Machine-learning estimates, not calculations

- monoclinic HfO2, Ta replacing a Hf atom beside substitutional Be on the Hf sublattice: estimated HSE06 (remark: shallow levels aren't counted) E(+1/-1) − E_VBM 1.18 eV
- α-Al2O3, Fe substituting for Al paired with an Y atom occupying an Al site: ML-estimated HSE06 energy lowering upon pairing, Fe_Al(+2) + Y_Al(0) → Fe_Al–Y_Al(+2) 0.27 eV
- bixbyite In2O3, Ge_In-S_O pair: estimated HSE06 pair binding energy at total charge +3 -0.08 eV
- bulk hexagonal BN, Sb substituting for B next to a F atom at an interstitial site: surrogate HSE06 (remark: shallow levels aren't counted) transition level above valence band (+1/0) 3.46 eV
- wurtzite AlN (P63mc), N_Al substitutional defect next to a single Fe interstitial: ML-predicted HSE06 (remark: shallow levels aren't counted) transition level above valence band (+2/+1) 1.35 eV
- zinc-blende GaAs (F-43m), Te substituting for As paired with a Zr_Ga substitution: surrogate HSE06 binding energy of the pair in charge state +2 -0.34 eV
- InGaZnO4 (P2/m), Zn on Ga's site next to interstitial Mn, an ordered alloy: ML-predicted HSE06 binding energy (Fermi level at the conduction band's bottom) 0.53 eV
- 3C-SiC (F-43m), Ga on the C sublattice as a nearest neighbour of substitutional As on the C site: ML-HSE06 pair binding energy at total charge +1 0.14 eV
- monoclinic ZrO2, Te substituting for O in the first coordination shell of Ge occupying one Zr site: ML-estimated HSE06 (remark: shallow levels aren't counted) energy of the 0/-2 transition above the valence band top 4.05 eV
- monoclinic Ga2O3, Ge_Ga-Ga_i pair: surrogate HSE06 energy released by the reaction Ge_Ga(+1) + Ga_i(+1) → Ge_Ga–Ga_i(+2) -0.15 eV
- ZnTe (F-43m), Y(i) with charge +1, zinc-blende: ML-HSE06 migration enthalpy 1.33 eV
- zinc-blende CdTe, Nb_Cd + V_Cd complex with charge +1: ML-estimated HSE06 migration barrier 1.57 eV
- Si-I, Bi on Si's site next to interstitial Mn: ML-predicted HSE06 binding energy (positive if they attract) (Bi_Si(+1) + Mn_i(+1) → Bi_Si–Mn_i(+2)) -0.16 eV
- rutile TiO2, B_Ti-S_O complex: surrogate HSE06 (remark: shallow levels aren't counted) transition level for +5/+3 relative to the VBM 1.3 eV
- wurtzite ZnO (P63mc), rhenium in place of one zinc atom beside copper substituting for zinc: ML-HSE06 (remark: shallow levels aren't counted) +3/+2 charge-state transition energy above the VBM 1.05 eV
- β-Si3N4 (P63/m), S_N-Y_Si pair: ML-predicted HSE06 pair binding energy at total charge -2 -0.07 eV